Estimates from a network trained on simulations for possibly hypothetical materials.

When Zn0.1875Mg0.8125Se/ZnTe on ZnTe(110) is calculated with ML-HSE06+SOC (remark: this method failed a lab check), the valence-band edge of Zn0.1875Mg0.8125Se above that of ZnTe is -1.48 eV.
We ran ML-HSE06+SOC on the ZnCdSe (Zn content 37.5%)/InAlAs (In content 6.25%) interface on In0.375Al0.625As(001) (remark: this method failed a lab check) and found that its valence-band edge of Zn0.375Cd0.625Se above that of In0.0625Al0.9375As is -0.47 eV.
When the Al0.375Ga0.625As0.4375P0.5625/GaAsP (P content 56.25%) interface on GaAs(110) is calculated with ML-HSE06+SOC (remark: this method failed a lab check), the valence-band edge of Al0.375Ga0.625As0.4375P0.5625 above that of GaAs0.4375P0.5625 is -0.22 eV.
When the SiGe (Ge content 50%)/SiGe (Ge content 28.125%) interface on Si0.75Ge0.25(001) is calculated with ML-HSE06+SOC (remark: this method failed a lab check), the valence-band edge of Si0.5Ge0.5 above that of Si0.71875Ge0.28125 is 0.22 eV.
We ran ML-HSE06+SOC on the AlGaP (Al content 25%)/AlP interface on Al0.5Ga0.5As(001) (remark: this method failed a lab check) and found that its valence-band edge of Al0.25Ga0.75P above that of AlP is 0.46 eV.
When the InGaP (In content 25%)/ZnS0.625Se0.25Te0.125 interface on GaAs(001) is calculated with ML-HSE06+SOC (remark: this method failed a lab check), the valence-band edge of In0.25Ga0.75P above that of ZnS0.625Se0.25Te0.125 is 0.41 eV.
We ran ML-HSE06+SOC on the AlGaN (Al content 43.75%)/ZnO interface on Al0.625Ga0.375N(10−10) (remark: this method failed a lab check) and found that its valence-band edge of Al0.4375Ga0.5625N above that of ZnO is -0.47 eV.
When the In0.125Al0.875As0.0625P0.9375/Al0.875Ga0.125As0.4375P0.5625 interface on GaAs0.875Sb0.125(001) is calculated with ML-HSE06+SOC (remark: this method failed a lab check), the valence-band edge of In0.125Al0.875As0.0625P0.9375 above that of Al0.875Ga0.125As0.4375P0.5625 is -0.16 eV.
We ran ML-HSE06+SOC on the AlSb/Al0.125Ga0.875As0.25P0.75 interface on InAs(001) (remark: this method failed a lab check) and found that its valence-band edge of AlSb above that of Al0.125Ga0.875As0.25P0.75 is 0.07 eV.
When the InGaAs (In content 25%)/AlGaAs (Al content 93.75%) interface on InP(001) is calculated with ML-HSE06+SOC (remark: this method failed a lab check), the valence-band edge of In0.25Ga0.75As above that of Al0.9375Ga0.0625As is 0.45 eV.
When the SiGe (Ge content 21.875%)/SiGe (Ge content 68.75%) interface on Si0.75Ge0.25(110) is calculated with ML-HSE06+SOC (remark: this method failed a lab check), the valence-band edge of Si0.78125Ge0.21875 above that of Si0.3125Ge0.6875 is -0.49 eV.
We ran ML-HSE06+SOC on the InGaAs (In content 18.75%)/SiGe (Ge content 53.125%) interface on Si0.5Ge0.5(001) (remark: this method failed a lab check) and found that its valence-band edge of In0.1875Ga0.8125As above that of Si0.46875Ge0.53125 is 0.03 eV.